Estimates, from a fitted model

For each compound: ML-estimated fundamental gap [eV]; ML-estimated bulk modulus [gigapascals]; ML-estimated atomic volume [Å³]
K2WSe4 1.94, 14, 31.7
ClEu3O8S3 2.58, 73, 14.71
GeSe1.9Te0.1O6 4.93, 35, 14.07
In0.8Ga0.2AlS3 3.11, 39, 23.0
Ti0.84Ta0.16O2 2.48, 210, 10.64
Bi2GeSe8Sr3 0.93, 39, 28.0
Sm4S2.82N2O0.18 2.01, 75, 21.8
Li0.9Ag0.1AsSe2 (Cc) 1.34, 27, 22.4